Learned estimates of DFT results (not calculations)

| crystal | theory | remark | total dielectric constant (electronic + ionic) |
|---|---|---|---|
| non-crystalline Zr0.73Hf0.14Y0.09Ti0.04O1.955 | ML-r²SCAN | a learned potential made the glass | 23.1 |
| non-crystalline Ga0.09Ge0.25Se0.66 | ML-r²SCAN | a learned potential made the glass | 9.4 |
| amorphous Ge71Pb12La10Ti7 oxide | ML-r²SCAN | a learned potential made the glass | 10.8 |
| non-crystalline Ti0.54W0.41Si0.05O2.41 | ML-r²SCAN | a learned potential made the glass | 16.6 |
| non-crystalline Ge0.38Si0.07Te0.4Se0.15 | ML-r²SCAN | a learned potential made the glass | 21.3 |
| non-crystalline Ta0.42Sc0.34Ti0.24O2.04 | ML-r²SCAN | a learned potential made the glass | 21.8 |
| amorphous Si60Al29La11 oxynitride with 14% N | ML-r²SCAN | a learned potential made the glass | 7.9 |
| non-crystalline Ti0.43Zr0.4Na0.17O1.745 | ML-r²SCAN | a learned potential made the glass | 22.7 |
| amorphous Ge49Ga24Sr15Ca12 oxynitride with 45% N | ML-r²SCAN | a learned potential made the glass | 12.0 |
| non-crystalline Sb0.56P0.11Te0.33 | ML-r²SCAN | a learned potential made the glass | 41.8 |
| non-crystalline Si0.5Ba0.3Ta0.2O1.8 | ML-r²SCAN | a learned potential made the glass | 9.7 |
| non-crystalline SiHfYOxNy (Si:Hf:Y = 45:42:13, O:N = 50:50) | ML-r²SCAN | a learned potential made the glass | 15.2 |
| non-crystalline Ta0.45Nb0.21W0.17Y0.17O2.415 | ML-r²SCAN | a learned potential made the glass | 16.6 |
| non-crystalline Nb0.48Zr0.3Y0.22O2.13 | ML-r²SCAN | a learned potential made the glass | 22.6 |
| non-crystalline Hf0.94Pb0.06O1.94 | ML-r²SCAN | a learned potential made the glass | 19.6 |
| non-crystalline As0.06Sb0.16Te0.1S0.68 | ML-r²SCAN | a learned potential made the glass | 13.8 |
| non-crystalline Zr0.48Al0.39Nb0.13O1.87 | ML-r²SCAN | a learned potential made the glass | 18.0 |
| non-crystalline Hf0.42Al0.3Ta0.28O1.99 | ML-r²SCAN | a learned potential made the glass | 15.8 |
| amorphous Zn47In25Ga22Ta6 oxide | ML-r²SCAN | a learned potential made the glass | 14.4 |
| non-crystalline Bi0.47Te0.2Se0.33 | ML-r²SCAN | a learned potential made the glass | 34.4 |
| non-crystalline W0.68H0.32 (mass density 1.947 g cm⁻³) | ML-r²SCAN | a learned potential made the glass | 16.0 |
| non-crystalline Si0.59La0.26Zr0.15O1.87 | ML-r²SCAN | a learned potential made the glass | 10.9 |
| non-crystalline Ta0.74Te0.19Hf0.07O2.37 | ML-r²SCAN | a learned potential made the glass | 19.2 |
| non-crystalline Nb0.51Bi0.49O2.01 | ML-r²SCAN | a learned potential made the glass | 28.8 |